Estimates for ideal, clean interfaces

- R-3m CuAlO2(01-12) on P-43m Cu3TaSe4(100): ML-predicted r2SCAN+rVV10 work of interfacial separation 0.58 J/m²
- rhenium(0001) coating on TiO2-terminated strontium titanate (001): ML-predicted r2SCAN+rVV10 (remark: this method failed a lab check: a work of adhesion's change between two substrates) work of separation (WoS) 1.74 J/m²
- rhodium(111) coating on zirconium disilicide (001): ML-predicted r2SCAN+rVV10 (remark: this method has passed no lab check, and failed one on pairs that react) work of separation (WoS) 4.49 J/m²
- iridium(100) on a neodymium(0001) substrate: ML-predicted r2SCAN+rVV10 work of interfacial separation 4.49 J/m²
- Fm-3m PaAs(100) on Fm-3m ThN(100): ML-predicted r2SCAN+rVV10 work of interfacial separation 1.66 J/m²
- tantalum monoboride (111) on a palladium monogermanide (011) substrate: ML-predicted r2SCAN+rVV10 work of interfacial separation 2.97 J/m²
- nickel monosilicide (111) on an Ag₃Sn(001) substrate: ML-predicted r2SCAN+rVV10 work of interfacial separation 2.15 J/m²
- I-4 Ti3Ge(110) on Pbcn W2C(111): ML-predicted r2SCAN+rVV10 work of interfacial separation 4.25 J/m²
- P4/mcc NbTe4(100) on P4/nmm Ta2Se(001): ML-predicted r2SCAN+rVV10 work of interfacial separation 0.37 J/m²
- P63/mmc Mo2GaC(0001) on I-42d CuInS2(101): ML-predicted r2SCAN+rVV10 (remark: this method failed a lab check: work of separation) work of interfacial separation 2.88 J/m²
- YPt₃(110) on a cubic lead titanate (100) substrate: ML-predicted r2SCAN+rVV10 (remark: this method failed a lab check: work of separation) work of interfacial separation 1.93 J/m²
- LiPb(112̄0) on a HfPdSn(110) substrate: ML-predicted r2SCAN+rVV10 (remark: this method failed a lab check: work of separation) work of interfacial separation 1.81 J/m²
- CuPd(110) coating on La-terminated lanthanum oxyorthosilicate (010): ML-predicted r2SCAN+rVV10 (remark: this method failed a lab check: a work of adhesion's change between two substrates) work of separation (WoS) 1.19 J/m²
- titanium trialuminide (001) on a copper aluminum ditelluride (001) substrate: ML-predicted r2SCAN+rVV10 (remark: this method failed a lab check: work of separation) work of interfacial separation 1.79 J/m²
- SrMg(100) on a ruthenium aluminide (110) substrate: ML-predicted r2SCAN+rVV10 work of interfacial separation 2.59 J/m²
- CuAu(101) on BaWO4(001) (scheelite structure): ML-predicted r2SCAN+rVV10 (remark: this method failed a lab check: a work of adhesion's change between two substrates) work of separation (WoS) 0.61 J/m²
- magnesium titanate (0001) on a CsS(010) substrate: ML-predicted r2SCAN+rVV10 work of interfacial separation 0.86 J/m²
- Ti₅Si₄(001) on a cubic tantalum nitride (100) substrate: ML-predicted r2SCAN+rVV10 work of interfacial separation 2.91 J/m²
- Ag(111) on SrMoO4(001) (scheelite structure): ML-predicted r2SCAN+rVV10 (remark: this method failed a lab check: a work of adhesion's change between two substrates) work of separation (WoS) 0.49 J/m²
- Pnnm Pd2B(010) on P42/mnm RuO2(100): ML-predicted r2SCAN+rVV10 work of interfacial separation 3.52 J/m²
- MnIr(110) on a pentatitanium trisilicide (0001) substrate: ML-predicted r2SCAN+rVV10 work of interfacial separation 4.31 J/m²
- silicon carbide (110) (F4̄3m) on a zinc tin arsenide (110) substrate: ML-predicted r2SCAN+rVV10 work of interfacial separation 2.08 J/m²
- ruthenium dioxide (110) on a magnesium silicide (110) substrate: ML-predicted r2SCAN+rVV10 (remark: this method failed a lab check: work of separation) work of interfacial separation 2.94 J/m²
- disilicon dinitride oxide (010) on a dicalcium silicide (100) substrate: ML-predicted r2SCAN+rVV10 work of interfacial separation 2.54 J/m²